Estimated by a model fitted to DFT

Q: What does ML-estimated r2SCAN+rVV10 give for the β-W(110)/orthorhombic GdAlO$_{3}$(100) interface (remark: this method failed a lab check: work of separation)?
A: The work of separation (WoS) is 2.7 J m-2.

Q: What does ML-estimated r2SCAN+rVV10 give for Im-3m Mo(110) on Im-3m Na(110)?
A: The work of separation (WoS) is 1.49 J m-2.

Q: What does ML-estimated r2SCAN+rVV10 give for the ZrSi2-type HfGe$_{2}$(010)/tetragonal FePt(100) interface?
A: The work of separation (WoS) is 3.99 J m-2.

Task: estimate the ML-estimated r2SCAN+rVV10 result for the fcc Pd(111)/AlB2-type YSi$_{2}$(11$\bar{2}$0) interface.
Answer: work of separation (WoS) 3.85 J m-2

Task: estimate the ML-estimated r2SCAN+rVV10 result for the orthorhombic YGe(010)/orthorhombic SrZrO$_{3}$(001) interface (remark: this method failed a lab check: work of separation).
Answer: work of separation (WoS) 1.37 J m-2

Q: What does ML-estimated r2SCAN+rVV10 give for Pnma Ca2Sn(001) on P4/nmm ThOTe(001)?
A: The work of separation (WoS) is 0.64 J m-2.

Q: What does ML-estimated r2SCAN+rVV10 give for the tetragonal FePt(100)/monoclinic MoO$_{2}$(100) interface?
A: The work of separation (WoS) is 2.17 J m-2.

Q: What does ML-estimated r2SCAN+rVV10 give for LaPO$_{4}$(001) with a RuAl(110) overlayer (remark: this method failed a lab check: a work of adhesion's change between two substrates)?
A: The interfacial cleavage energy is 0.92 J m-2.

Task: estimate the ML-estimated r2SCAN+rVV10 result for the β′-NbRu(101)/hexagonal Cr$_{2}$AlC(10$\bar{1}$0) interface.
Answer: work of separation (WoS) 3.36 J m-2

Task: estimate the ML-estimated r2SCAN+rVV10 result for the cubic RhSi(100)/A15 Cr$_{3}$Si(100) interface.
Answer: work of separation (WoS) 4.39 J m-2

Task: estimate the ML-estimated r2SCAN+rVV10 result for R-3m Y2C(0001) on I-42m Cu2HgGeS4(110) (remark: this method failed a lab check: work of separation).
Answer: work of separation (WoS) 3.25 J m-2

Q: What does ML-estimated r2SCAN+rVV10 give for the rhombohedral SrNiF$_{6}$(11$\bar{2}$0)/orthorhombic TcP$_{3}$(100) interface?
A: The work of separation (WoS) is 1.59 J m-2.